Estimates, from a fitted model

Columns: ML-estimated elastic stiffness c_44 [gigapascals]; ML-estimated linear thermal expansion coefficient [10⁻⁶/K]; ML-estimated mean atomic volume [Å^3]; ML-estimated formation enthalpy [eV/atom]
V$_{0.9}$Cr$_{0.1}$ | 35, 8.8, 13.61, -0.03
Rb2La2Sn3O10 | 59, 9.9, 14.73, -2.56
Tm$_{3}$W$_{5}$ | 62, 7.5, 19.80, 0.00
Pd$_{0.95}$Pt$_{0.05}$ | 75, 11.7, 14.86, -0.02
Ga$_{6}$NiO$_{10}$ | 80, 7.7, 10.33, -2.14
TlCaF$_{3}$ (Pm$\bar{3}$m, no. 221) | 21, 19.7, 17.39, -3.17
MoC | 250, 4.9, 10.25, -0.19
F$_{2}$ (P6$_{3}$/mmc, no. 194) | 1.3, 43.2, 15.11, -0.22